Neural-network predictions for materials that may not exist (not simulated directly).

bilayer of SnCPH3O3 | ML-r²SCAN+rVV10 (remark: this method failed a lab check) | work of adhesion 0.205 J/m2
bilayer of ReSeTe | ML-r²SCAN+rVV10 (remark: this method failed a lab check) | work of adhesion 0.336 J/m2
bilayer of Sn3Te4 | ML-r²SCAN+rVV10 (remark: this method failed a lab check) | work of adhesion 0.359 J/m2
bilayer HfNI (group 59) | ML-r²SCAN+rVV10 (remark: this method failed a lab check) | work of adhesion 0.277 J/m2